Estimates for ideal, clean interfaces

hexagonal Re(10-10)/tetragonal TiGa3(001); ML-r2SCAN+rVV10; W_sep: 4.44 J m-2
β-silicon nitride-type Si3N4(0001)–Ag(111) interface; ML-r2SCAN+rVV10 (remark: this method failed its lab check); W_sep: 1.01 J m-2
Sb(0001) on YSi(111) (CrB structure); ML-r2SCAN+rVV10 (remark: this method has passed no lab check, and failed one on pairs that react); W_sep: 0.86 J m-2
α-B6O(10-11)/hexagonal MgTe(10-10); ML-r2SCAN+rVV10; W_sep: 1.6 J m-2
hexagonal LaGa2(10-11)/cubic Na2Se(110); ML-r2SCAN+rVV10 (remark: this method failed a lab check: work of separation); W_sep: 0.72 J m-2
hexagonal V2AlC(0001)/tetragonal SrWO4(101); ML-r2SCAN+rVV10 (remark: this method failed a lab check: work of separation); W_sep: 1.12 J m-2
CuZn(110) on ZrO2-ended BaZrO3(001) (cubic perovskite structure); ML-r2SCAN+rVV10 (remark: this method failed a lab check: a work of adhesion's change between two substrates); W_sep: 0.99 J m-2
cubic ZrIr3(111)/tetragonal BaTiO3(100); ML-r2SCAN+rVV10 (remark: this method failed a lab check: work of separation); W_sep: 2 J m-2
β-W(110)/matlockite-type PbBrF(001); ML-r2SCAN+rVV10 (remark: this method failed a lab check: work of separation); W_sep: 0.89 J m-2
orthorhombic Mo2C(101)/hexagonal Ti(10-10); ML-r2SCAN+rVV10; W_sep: 5.34 J m-2
Im-3m Ta(100) on Fd-3m HfW2(100); ML-r2SCAN+rVV10; W_sep: 5.56 J m-2
cubic BeS(111)A/trigonal MgBr2(0001); ML-r2SCAN+rVV10; W_sep: 0.24 J m-2
orthorhombic PtSi(100)/hexagonal WB2(0001); ML-r2SCAN+rVV10; W_sep: 4.33 J m-2
α-Al(111)/cubic Ni3Ge(100); ML-r2SCAN+rVV10; W_sep: 5.15 J m-2
chalcopyrite ZnSnSb2(101)/monoclinic V2O5(001); ML-r2SCAN+rVV10; W_sep: 0.82 J m-2
C2/m Hf2Te(001) on Immm CsS(011); ML-r2SCAN+rVV10 (remark: this method failed a lab check: work of separation); W_sep: 0.41 J m-2
P63/mmc Mg(0001) on P3221 CaIr2P2(0001); ML-r2SCAN+rVV10 (remark: this method failed a lab check: work of separation); W_sep: 1.95 J m-2
Fm-3m PaAs(100) on Im-3m W(100); ML-r2SCAN+rVV10; W_sep: 3.55 J m-2
orthorhombic AuSn4(010)/GaSe(0001) (P63/mmc); ML-r2SCAN+rVV10 (remark: this method failed a lab check: work of separation); W_sep: 0.31 J m-2
L12 CuAu3(100)/rhombohedral RbTbSe2(10-11); ML-r2SCAN+rVV10 (remark: this method failed a lab check: work of separation); W_sep: 0.85 J m-2
hexagonal Zn(0001)/orthorhombic Ca2Sn(100); ML-r2SCAN+rVV10 (remark: this method failed a lab check: work of separation); W_sep: 1.37 J m-2
PdSi(011)–Mg(0001) interface; ML-r2SCAN+rVV10 (remark: this method has passed no lab check, and failed one on pairs that react); W_sep: 1.99 J m-2
cubic Co2MnSi(111)/bcc Na(111); ML-r2SCAN+rVV10; W_sep: 1.65 J m-2
Pm-3m HfIr3(100) on Pm-3m TiRu(100); ML-r2SCAN+rVV10; W_sep: 6.26 J m-2
cubic RhSi(100)/cubic ZrC(100); ML-r2SCAN+rVV10; W_sep: 3.01 J m-2
hexagonal Zr5Ge3(0001)/trigonal Co2AlSi2(0001); ML-r2SCAN+rVV10; W_sep: 3.55 J m-2
orthorhombic Cu3Sn(001)/orthorhombic Bi2TeO6(110); ML-r2SCAN+rVV10 (remark: this method failed a lab check: work of separation); W_sep: 1.46 J m-2
L21 Co2MnSn(100)/hexagonal AuSn(10-11); ML-r2SCAN+rVV10; W_sep: 2.91 J m-2
cubic HoTe(100)/hexagonal Ta2AlC(0001); ML-r2SCAN+rVV10; W_sep: 2.29 J m-2
rhombohedral Bi(0001)/cubic LaRu2(111); ML-r2SCAN+rVV10; W_sep: 1.86 J m-2
cubic Tl2PtCl6(110)/NaCl-type LuN(100); ML-r2SCAN+rVV10; W_sep: 0.65 J m-2
bcc Mo(100)/hexagonal LiPd(10-10); ML-r2SCAN+rVV10; W_sep: 3.56 J m-2